Q: What does ML-r2SCAN give for La2Ni9In in Cmmm?
A: The compression modulus is 136 GPa.

Task: estimate the ML-r²SCAN+D4 result for Pb7CuGa16Te16Se16 in C2.
Answer: compression modulus 28.6 GPa

Q: What does ML-r2SCAN give for Zr3AgO in Cmcm?
A: The compression modulus is 141 GPa.

Task: estimate the ML-r²SCAN+rVV10 result for SrRuSb in P4/nmm.
Answer: compression modulus 54 GPa